Estimates for ideal, clean interfaces

compound; functional; remark; work of separation [J/m²]
I4/mcm W5Si3(110) on Fm-3m Li2S(110); surrogate r²SCAN+rVV10; this method failed a lab check: work of separation; 1.14
Fm-3m NaI(100) on F-43m CdTe(110); surrogate r²SCAN+rVV10; -; 0.25
RbLuO2 (10-14)/rhombohedral GeTe (11-20) interface; surrogate r²SCAN+rVV10; -; 0.45
DyH2 (110)/Rb2SnCl6 (110) interface; surrogate r²SCAN+rVV10; this method failed a lab check: work of separation; 1.11
WC (10-10)/Li3NbO4 (100) interface; surrogate r²SCAN+rVV10; this method failed a lab check: work of separation; 0.95
Ru4Si3 (001)/Fe (110) interface; surrogate r²SCAN+rVV10; -; 4.16
Tl(0001) on TiSi2(001) (C49 structure); surrogate r²SCAN+rVV10; this method has passed no lab check, and failed one on pairs that react; 1.16
Ru2Si (100)/β-W (111) interface; surrogate r²SCAN+rVV10; -; 7.16
film of CuPd (110) on Ta-ended CuAl2-structured Ta2B (001); surrogate r²SCAN+rVV10; this method has passed no lab check, and failed one on pairs that react; 4.68
I4/m Nb4N5(100) on P-3m1 CaZn2As2(0001); surrogate r²SCAN+rVV10; this method failed a lab check: work of separation; 1.52
CuGaS2 (110)/Cu2SiSe3 (010) interface; surrogate r²SCAN+rVV10; -; 1.26
Ir4Si5 (001)/Cu2CdSiTe4 (103) interface; surrogate r²SCAN+rVV10; this method failed a lab check: work of separation; 1.3
Im-3m Mo(111) on Fd-3m YNi2(111); surrogate r²SCAN+rVV10; -; 3.63
film of Cu3Au (111) on Al-ended 312 MAX-structured Ti3AlC2 (0001); surrogate r²SCAN+rVV10; this method has passed no lab check, and failed one on pairs that react; 3.09
InBi (001)/ZrIr3 (111) interface; surrogate r²SCAN+rVV10; -; 2.54
TaNi3 (100)/SrAgP (0001) interface; surrogate r²SCAN+rVV10; this method failed a lab check: work of separation; 2.29
Fm-3m Fe3Al(100) on I4/mmm Sr2TiO4(001); surrogate r²SCAN+rVV10; this method failed a lab check: work of separation; 1.48
AuSn4 (001)/TiAl (001) interface; surrogate r²SCAN+rVV10; -; 3.27
FeB (110)/Sn (110) interface; surrogate r²SCAN+rVV10; -; 1.75
Pm-3m CoGa(111) on P63/mmc Lu(0001); surrogate r²SCAN+rVV10; -; 4.38
Na (110)/NbP (101) interface; surrogate r²SCAN+rVV10; -; 1.71
film of Cd (0001) on GeO2 (110) (rutile type); surrogate r²SCAN+rVV10; this method failed a lab check: a work of adhesion's change between two substrates; 0.7
TiGe2 (111)/Ni2Si (001) interface; surrogate r²SCAN+rVV10; -; 2.89
Pnma TiSi(110) on P-3m1 Ba5Ta4O15(0001); surrogate r²SCAN+rVV10; this method failed a lab check: work of separation; 0.99
ZrB2 (10-11)/Mg (0001) interface; surrogate r²SCAN+rVV10; -; 2.14
P6/mmm YSi2(10-11) on C2/m Al2O3(100); surrogate r²SCAN+rVV10; this method failed a lab check: work of separation; 0.34
R-3m RbLuS2(10-14) on Pm-3m SrZrO3(110); surrogate r²SCAN+rVV10; -; 0.83
Ba3TiS5 (001)/PrOBr (001) interface; surrogate r²SCAN+rVV10; -; 0.53
GaF3 (0001)/AlPO4 (0001) interface; surrogate r²SCAN+rVV10; -; 3.04
film of Ce (111) on rutile-structured RuO2 (110); surrogate r²SCAN+rVV10; this method has passed no lab check, and failed one on pairs that react; 5.13
TaN (10-10) [P-6m2]/VH2 (110) interface; surrogate r²SCAN+rVV10; -; 3.42
InTe (110)/TiGa3 (001) interface; surrogate r²SCAN+rVV10; -; 1.49